Li₇Cl₈ (Cm, No. 8) / ML-r2SCAN / electronic permittivity 2.7
CsK₇BiAs₉N₂ (P1̄, No. 2) / ML-r2SCAN / electronic permittivity by r2SCAN 5.0
RaLi4SnTe3O9 (P-1) / ML-r2SCAN and r2SCAN+rVV10 / electronic permittivity 3.8
LiY₆Sc₂NbW₄N₁₆ (P6₃mc, No. 186) / ML-r2SCAN / electronic permittivity by r2SCAN 9
Sr₂Lu₂ScSbO₁₀ (C2/c, No. 15) / ML-HSE06 / electronic permittivity 3.6
Na₃IrF₆ (P2₁/c, No. 14) / ML-r2SCAN and HSE06 / electronic permittivity 2.1
SmCrTeO₆ (P3̄1c, No. 163) / ML-HSE06 / electronic permittivity 3.8
Co4SnTe4 (Pa-3) / ML-r2SCAN / electronic permittivity 23